MgPdO₂ (C2/m) was studied in ML-HSE06, where its predicted band gap equals 2.45 eV.
MgSn₂O₅ (Cmcm) was studied in ML-r²SCAN, where its mean linear thermal expansion at 300 K equals 5.2 ppm/K.
The (0001) face of Hf₆CuAl₂ (P6̄2m) was studied in ML-r²SCAN, where its surface energy equals 2.07 J/m².
Within an ML model of a dielectric-dependent hybrid + spin-orbit coupling, β-Al0.75Ga1.25O3/β-In0.25Ga1.75O3 on β-Al0.25In0.25Ga1.5O3(−201) (remark: this method failed a lab check) is found to have an electron barrier from the first layer into the second of -0.56 eV.